1. NaSr6O6F in R-3: ML-r2SCAN hole effective mass 4.3 m_0
2. Ga2CoN3(112) surface in P-4m2, tetragonal: ML-RPBE RPBE-calculated hydrogen adsorption energy ΔE_H* -0.92 eV
3. SnTl2Sb(102) surface in Pmmn, orthorhombic: ML-r2SCAN surface energy γ 0.31 J/m^2
4. Fe3GaV2O7 in Pmn21, orthorhombic: ML-r²SCAN+U bulk modulus B 173 GPa
5. Ni2DyP2 in I4/mmm, tetragonal: ML-r2SCAN enthalpy of formation -1.11 eV per atom
6. Zn3Nb on amorphous HfO2: ML-r2SCAN (remark: a learned potential made the glass; this method failed a lab check) effective metal work function 3.81 eV
7. BaLi2Te2 in Pnma, orthorhombic, neutral lithium vacancy defect (Vac_{Li}), Li-rich: ML-r2SCAN E_f 2.50 eV
8. NiFeSi4(310) surface in I41/amd, tetragonal: ML-r2SCAN vacuum work function 4.92 eV